Machine-learning estimates, not calculations

| Crystal | Case | Theory | Binding energy (positive if they attract) (between neutral defects) [eV] |
|---|---|---|---|
| 2H-tungsten(IV) sulfide | V(W)–Hf(W) | ML-estimated HSE | 1.11 |
| 2H-molybdenum(IV) sulfide | Be(Mo)–As(S) | ML-predicted HSE | 1.36 |